Neural-network predictions for possibly hypothetical materials (not first-principles results)

ML-r2SCAN+U gives Ca4FeMo3O12 [P-1] a lead of parallel spins over the best other order of -49 meV per magnetic atom.